Properties predicted by machine learning for materials that may not exist (not calculations):

ML-r²SCAN + SOC predicts that β-UCdO4 has a r2SCAN Eg w/ SOC of 1.9 eV. ML-r²SCAN+U gives MgGd2BaO5 (Cm, monoclinic) a 11 component of the elastic stiffness tensor in Voigt notation of 225 GPa. ML-r²SCAN shifted to the HSE06 gap predicts that ZnCaLi6BSeO5 (P21, monoclinic) has a refractive index at 589 nm of 2.0. ML-r²SCAN gives MgBaPH (P3m1, trigonal) an electron effective mass along the c axis of 1.0 m_e. ML-r²SCAN predicts that Ir3Hf2Ti (P4/mmm, tetragonal) has a plasmonic FOM (−Re ε/Im ε) at 633 nm of 0.0. ML-r²SCAN predicts that K2P2O5Cl2 (C2/c) has a polaron-renormalized electron effective mass of 1.3 m_e. ML-r²SCAN predicts that Au4Sr3 (R-3, rhombohedral) has a volume of 27 A^3/atom. ML-r²SCAN + SOC gives W4Mo6Sr15O45 (Cc, monoclinic) a SOC-induced conduction-band spin splitting of 0 meV.